Estimated by a model fitted to DFT

| Crystal | Functional | Work per unit area to separate the interface into two free surfaces [J/m^2] |
|---|---|---|
| YAg(100) [Pm-3m] deposited on V$_{3}$Sb(100) [Pm-3n] | ML-predicted r²SCAN+rVV10 | 3.22 |
| LaRh(001) [Cmcm] deposited on Ag$_{3}$Sn(001) [Pmmn] | ML-predicted r²SCAN+rVV10 | 1.94 |